Rough figures, taken from calculations and perturbed at random

Within approximate HSE06, a S–O defect pair ($\mathrm{S_{O}}$–$\mathrm{O_{i}}$) in m-HfO$_{2}$ (remark: S_O–O_i(+4) has rearranged away from the named sites; S_O–O_i(+2) has rearranged away from the named sites) is found to have a transition level (4+/2+) above E$_{v}$ of 1.54 eV.